Estimated by a model fitted to DFT

Q: What does ML-estimated r²SCAN+rVV10 give for Cu2GeTe3 (101) on top of FeNi (001)?
A: The work of separation is 2.4 J/m^2.

Q: What does ML-estimated r²SCAN+rVV10 give for Ba (110)/anatase-structured TiO2 (001) (remark: this method failed a lab check: a work of adhesion's change between two substrates)?
A: The work of separation is 1.9 J/m^2.

Task: estimate the ML-estimated r²SCAN+rVV10 result for Er (0001) on top of ScB2 (10-11).
Answer: work of separation 2.9 J/m^2

Q: What does ML-estimated r²SCAN+rVV10 give for CaAg (010) on top of MnPt (101)?
A: The work of separation is 2.1 J/m^2.

Q: What does ML-estimated r²SCAN+rVV10 give for CeO2 (111) on top of hexagonal BN (0001)?
A: The work of separation is 0.4 J/m^2.

Q: What does ML-estimated r²SCAN+rVV10 give for NbB2 (10-11) on top of Na2Se (111) (remark: this method failed a lab check: work of separation)?
A: The work of separation is 0.7 J/m^2.

Task: estimate the ML-estimated r²SCAN+rVV10 result for Na (110) on top of Zr (0001).
Answer: work of separation 1.3 J/m^2

Q: What does ML-estimated r²SCAN+rVV10 give for TiAl (110) on top of Pd3Te2 (021)?
A: The work of separation is 3.1 J/m^2.

Task: estimate the ML-estimated r²SCAN+rVV10 result for CoGe (001) on top of MoO3 (100) (remark: this method failed a lab check: work of separation).
Answer: work of separation 1.4 J/m^2

Q: What does ML-estimated r²SCAN+rVV10 give for CdP2 (100) on top of MgAs4 (100)?
A: The work of separation is 0.8 J/m^2.

Q: What does ML-estimated r²SCAN+rVV10 give for Rh (001)/MgTiO3 (0001) (remark: this method failed a lab check: a work of adhesion's change between two substrates)?
A: The work of separation is 1.3 J/m^2.

Task: estimate the ML-estimated r²SCAN+rVV10 result for Pm-3m HoHg(110) on Cmc21 Si2N2O(110) (remark: this method failed a lab check: work of separation).
Answer: work of separation 2.5 J/m^2

Q: What does ML-estimated r²SCAN+rVV10 give for tetragonal HfO2 (001) on top of CaIn2P2 (0001)?
A: The work of separation is 1 J/m^2.

Q: What does ML-estimated r²SCAN+rVV10 give for Ta5B6 (010) on top of TiO2 (100) (P4_2/mnm) (remark: this method failed a lab check: work of separation)?
A: The work of separation is 1.4 J/m^2.

Task: estimate the ML-estimated r²SCAN+rVV10 result for PtSi (100) on top of V6Si5 (010).
Answer: work of separation 3.6 J/m^2

Task: estimate the ML-estimated r²SCAN+rVV10 result for PaIr3 (111) on top of ScAl3N4 (010) [wurtzite (11-20)] (remark: this method failed a lab check: work of separation).
Answer: work of separation 2.5 J/m^2